crystal & symmetry & system & theory & remark & result \\
\hline
BiRuTe & P2_1/c, no. 14 & - & ML-r2SCAN & - & K_0 108 GPa \\
tricalcium aluminate(112) slab & I4, no. 79 & - & ML-r²SCAN+rVV10 & - & ionisation energy 4.6 eV \\
K2Ce2SiS6 & C2/m, no. 12 & - & ML-r²SCAN+rVV10 & - & effective hole mass 43 m_e \\
niobium metal & Im-3m, no. 229 & zinc dissolved at low concentration & ML-r2SCAN & - & solution energy relative to the elemental solute -0.1 eV \\
AlSb/GaSb0.4375As0.5625 heterostructure on GaAs(001) & - & - & ML-HSE06 + spin-orbit coupling & this method failed a lab check & CBO (GaAs0.5625Sb0.4375 relative to AlSb) 0.2 eV \\
Mg5CdS6(100) slab & C2/m, no. 12 & from the bulk band edges & ML-r²SCAN+rVV10 & - & ionisation energy 5.5 eV \\
La2ZnTiO6 & P21/c & Nb on Ti's site, in the growth that favours it most & ML-r²SCAN with HSE06 band edges & further charges may be stable & formation energy with the Fermi level at midgap 0.2 eV \\
KMnGeF5 & C2/c & - & ML-r²SCAN+U & without LO-TO splitting & maximum zone-center phonon frequency (no LO-TO splitting) 511 1/cm \\